Surrogate-model predictions

We ran estimated r2SCAN meta-GGA on Zr_{i} migration in zinc-blende cadmium(II) telluride [No. 216] (doubly positive) and found that its migration barrier is 1.17 eV.

We ran ML-estimated r2SCAN meta-GGA on As_{i} migration in zinc-blende gallium monophosphide [No. 216] (singly positive) and found that its migration barrier is 0.7 eV.

When vacancy-assisted diffusion of substitutional Re on Sc sites in bixbyite scandium sesquioxide [No. 206] (singly positive) is calculated with surrogate r2SCAN meta-GGA, the migration barrier is 3.27 eV.

We ran estimated r2SCAN meta-GGA on In_{i} migration in zircon-type ZrSiO4 [No. 141] (singly positive) and found that its migration barrier is 0.17 eV.

When Co_{i} migration in rutile titanium(IV) oxide [No. 136] (singly positive) is calculated with ML-predicted r2SCAN meta-GGA, the migration barrier is 0.89 eV.

When Sb_{i} migration in zinc-blende boron monoarsenide [No. 216] (singly positive) is calculated with ML-estimated r2SCAN meta-GGA, the migration barrier is 1.59 eV.

When Mn_{i} migration in orthorhombic disilicon dinitride oxide [No. 36] (net charge 0) is calculated with ML-estimated HSE06 hybrid DFT, the migration barrier is 0.39 eV.

We ran ML-r2SCAN meta-GGA on H migration by the vacancy mechanism in Ni [Fm-3m] (fcc, on Ni's site, paired with a vacancy of Ni) and found that its migration barrier is 0.82 eV.

We ran ML-estimated HSE06 hybrid DFT on As migration by the interstitial mechanism in LiTaO3 [R3c] (rhombohedral, charge +5) and found that its migration barrier is 3.16 eV.

When Ga_{i} migration in zinc-blende ZnSe [No. 216] (singly positive) is calculated with ML-r2SCAN meta-GGA, the migration barrier is 0.92 eV.

When Mo migration by the interstitial mechanism in In2O3 [Ia-3] (bixbyite, charge +3) is calculated with ML-predicted r2SCAN meta-GGA, the migration barrier is 1.7 eV.

We ran surrogate HSE06 hybrid DFT on Co migration by the interstitial mechanism in MgO [Fm-3m] (rock-salt, charge +3) and found that its migration barrier is 0.84 eV.